# Output of a DFT surrogate for real and hypothetical materials (not simulated directly)

Calculations on ZrMn₃V₂Mo₉ (space group Cmcm, No. 63) with ML-r2SCAN meta-GGA yield a transverse sound speed of 3.15 km/s. Calculations on Sc₂Ir₃Si (space group R3, No. 146) with ML-r2SCAN meta-GGA yield a transverse sound speed of 2.56 km/s. Calculations on Ba₅Hf₂N₆ (space group C2/c, No. 15) with ML-r2SCAN meta-GGA yield a transverse sound speed of 2.01 km/s. With ML-r²SCAN+U, we obtain for K₂NiInF₇ (space group Imma, No. 74) a transverse sound speed of 2.76 km/s. With ML-r2SCAN meta-GGA, we obtain for Ca10Ag2Pd5Au3 (space group P21/m) a transverse sound speed of 1.90 km/s. Calculations on Cu₅Zn₂Al (space group I4/mmm, No. 139) with ML-r2SCAN meta-GGA yield a transverse sound speed of 2.36 km/s. With ML-r2SCAN meta-GGA, we obtain for K2TlSbF6 (space group Fm-3m) a transverse sound speed of 1.30 km/s. Calculations on La2NiCu (space group Amm2) with ML-r2SCAN meta-GGA yield a transverse sound speed of 1.192 km/s. Calculations on Hf₂Pt₃Zn (space group P3̄m1, No. 164) with ML-r2SCAN meta-GGA yield a transverse sound speed of 1.193 km/s. Calculations on Fe4Pd2AgAu (space group P-3m1) with ML-r2SCAN meta-GGA yield a transverse sound speed of 2.09 km/s. With ML-r2SCAN meta-GGA, we obtain for Na₄Al₃Si₃O₁₂I (space group P4̄3n, No. 218) a transverse sound speed of 3.38 km/s. With ML-r2SCAN meta-GGA, we obtain for Cu₈U₂As (space group C2/m, No. 12) a transverse sound speed of 1.95 km/s. With ML-r2SCAN meta-GGA, we obtain for Nb₂PdGa₃ (space group P6₃/mmc, No. 194) a transverse sound speed of 3.21 km/s. With ML-r2SCAN meta-GGA, we obtain for Nb₃SnSe₃ (space group P6₃/m, No. 176) a transverse sound speed of 2.32 km/s. Calculations on BaCu₉Bi₄ (space group I4/mcm, No. 140) with ML-r2SCAN meta-GGA yield a transverse sound speed of 1.82 km/s. Calculations on FePdPt₄P (space group P4/mmm, No. 123) with ML-r2SCAN meta-GGA yield a transverse sound speed of 2.27 km/s.